Surrogate-model predictions

- cubic LiBr (110)/rhombohedral LaAlO<sub>3</sub> (10-14): ML-predicted r2SCAN+rVV10 W<sub>sep</sub> 0.83 J/m²
- Fm-3m Na2Te(111) on I-42d AgAlTe2(110): ML-predicted r2SCAN+rVV10 W<sub>sep</sub> 0.27 J/m²
- orthorhombic Ni<sub>3</sub>B (001)/tetragonal VNi<sub>3</sub> (112): ML-predicted r2SCAN+rVV10 W<sub>sep</sub> 5.27 J/m²
- D0a Cu<sub>3</sub>Al (001)/cubic YbHg (100): ML-predicted r2SCAN+rVV10 W<sub>sep</sub> 2.54 J/m²